Approximate values: calculated results with some random noise added.

As for Ge replacing Al or Ga at the interface of Al$_{0.25}$Ga$_{0.75}$As grown on GaAs(001) (1.56×10¹⁴ cm⁻²), the E(Ga site, GaAs atomic layer 3) − E(main interface site) with approximate r²SCAN comes out at 0.01 eV.
Going by approximate r²SCAN+rVV10 with HSE06 band edges, the n-type SBH for P6/mmm NbB2(11-20) on Fdd2 TiP2S6(110) (remark: this method failed a lab check: a barrier's change between two metals on one substrate) should be 0.84 eV.
Within the approximate HSE06 approximation, the ΔE$_{seg}$ (bulk Si → interface) for P_Ge or P_Si at the Ge/Si(111) interface (1.95×10¹⁴ cm⁻²) takes the value 0.01 eV.
Applied to interstitial H complexed with an O-site vacancy in magnesium oxide (remark: the atom fills the vacancy), approximate HSE06 gives the complex binding energy (> 0 is attractive) for neutral defects as about 3.51 eV.
Evaluating the two-dimensional migration barrier ΔE$_m$ in the (2 0 $\bar{1}$) plane (upper limit) for Pd migration by the interstitial mechanism in Al2O3 (C2/m, θ-phase, charge 0) with approximate r²SCAN gives 2.7 eV.
For a system consisting of Bi_N at the Al$_{0.25}$Ga$_{0.75}$N/GaN(0001) interface (0.95×10¹⁴ cm⁻²), the approximate r²SCAN impurity segregation energy (interface minus bulk Al$_{0.25}$Ga$_{0.75}$N) is about -0.5 eV.
With the approximate HSE06 functional, the (−2/0) transition level below the conduction band for interstitial H complexed with N substituting for O in alpha-alumina (R$\bar{3}$c, No. 167) works out to 1.3 eV.
Within approximate HSE06, the (+2/+3) triple donor level below the conduction band for Sr substituting for Zr complexed with N substituting for O in m-zirconia comes to about 4.52 eV.
Modelling C incorporated on Ge or Si sites at the boundary between the Si$_{0.75}$Ge$_{0.25}$ layer and the underlying Si(001) (1.69×10¹⁴ cm⁻²) (remark: the alloy is an ordered stand-in) with approximate r²SCAN, one finds that the site energy inside Si$_{0.75}$Ge$_{0.25}$ with respect to that inside Si is about 0.15 eV.
At the approximate r²SCAN level, the ΔE$_{seg}$ (bulk Si → interface) for Pb_Ge or Pb_Si at the Ge/Si(111) interface (1.95×10¹⁴ cm⁻²) is -0.1 eV.
The entry for Ga on Al's site next to Li on Al's site in wurtzite AlN (P63mc) records the approximate r²SCAN (−2/−1) double acceptor level above the valence band as 2.00 eV.
Within approximate HSE06, the metastable (−1/0) acceptor level below the conduction band for Y substituting for Hf complexed with Al substituting for Zr in ordered Hf$_{0.5}$Zr$_{0.5}$O$_2$ (Pc, No. 7, compositionally ordered alloy) comes to about 4.39 eV.
Property: ΔE$_{seg}$ (bulk Si → interface); system: Mg in place of Ge or Si at the interface of Si0.75Ge0.25 on Si(001) (1.69×10¹⁴ per cm²) (remark: the alloy is an ordered stand-in); approximate HSE06 value: -0.27 eV.
With the approximate r²SCAN+rVV10 with HSE06 band edges functional, the E$_v$(InSe) - E$_v$(antimonene) for an antimonene/indium monoselenide heterobilayer (remark: this method failed a lab check: barrier for holes) works out to -1.8 eV.
For a-Ti$_{0.50}$Si$_{0.50}$/Si (contact sample 14, dopant: Sb_Si, plane 3, site 4, NN: 4 Si), the ΔΦ$_{Bn}$ at the approximate HSE06 (Ansatz, unrelaxed) level of theory is -0.3 eV.
For reference, the approximate HSE06 migration barrier within the (0 0 1) plane for Be hopping between interstitial positions in bulk 2H-molybdenum disulfide (q=+2) is 0.84 eV.
